Estimated by a model fitted to DFT

ML-HSE06 run on rutile GeO2, Ga_Ge substitution beside As on the Ge site finished: binding energy of the neutral pair = 3.97 eV